Surrogate-model predictions

## cubic PbTe(100) with a CrB-type TaB(010) overlayer
ML-r²SCAN+rVV10 results
remark: this method failed a lab check: work of separation
work of separation: 2.4 J/m²

## tetragonal AlInAs$_2$(100) [zincblende (110)] with an orthorhombic Sr$_2$Ta$_2$O$_7$(010) overlayer
ML-r²SCAN+rVV10 results
work of separation: 1.2 J/m²

## rhombohedral KErS$_2$(0001) with a fcc Cu(111) overlayer
ML-r²SCAN+rVV10 results
remark: this method failed a lab check: work of separation
work of separation: 0.4 J/m²

## hexagonal NbN(10$\bar{1}$1) with a trigonal PtSe$_2$(0001) overlayer
ML-r²SCAN+rVV10 results
work of separation: 2.1 J/m²

## cubic KCl(100) with a tetragonal KN$_3$(001) overlayer
ML-r²SCAN+rVV10 results
work of separation: 0.3 J/m²

## Sn(100) on In2O3(11−20) (corundum structure)
ML-r²SCAN+rVV10 results
remark: this method failed a lab check: a work of adhesion's change between two substrates
work of separation: 0.9 J/m²

## F-43m InAs(110) on F-43m GaN(100)
ML-r²SCAN+rVV10 results
work of separation: 2.1 J/m²

## cubic MgSe$_2$(110) with a tetragonal MgF$_2$(110) overlayer
ML-r²SCAN+rVV10 results
work of separation: 1.1 J/m²

## Ce(001)–RuO$_2$(110) interface
ML-r²SCAN+rVV10 results
remark: this method has passed no lab check, and failed one on pairs that react
work of separation: 5.4 J/m²

## tetragonal Mo$_2$N(001) with a NaCl-type ThSe(100) overlayer
ML-r²SCAN+rVV10 results
work of separation: 2.3 J/m²

## Pnnm CuSe2(001) on Fm-3m CaO(100)
ML-r²SCAN+rVV10 results
remark: this method failed a lab check: work of separation
work of separation: 0.5 J/m²

## tetragonal Ba$_2$ZnN$_2$(101) with a cubic Fe(110) overlayer
ML-r²SCAN+rVV10 results
remark: this method failed a lab check: work of separation
work of separation: 0.7 J/m²

## Fm-3m Rh2P(111) on Pm-3n Nb3Te(111)
ML-r²SCAN+rVV10 results
work of separation: 3.7 J/m²

## Pm-3m ScPt(111) on Pbcn W2C(010)
ML-r²SCAN+rVV10 results
work of separation: 3.8 J/m²

## Pnma IrGe(011) on Fm-3m Rh(111)
ML-r²SCAN+rVV10 results
work of separation: 3.4 J/m²

## Fm-3m Al(111) on Fm-3m Ni(110)
ML-r²SCAN+rVV10 results
work of separation: 4.6 J/m²